# Neural-network predictions for possibly hypothetical materials

glassy Si0.11Se0.89
functional: an ML model of a learned potential
mass density: 3.75 g/cc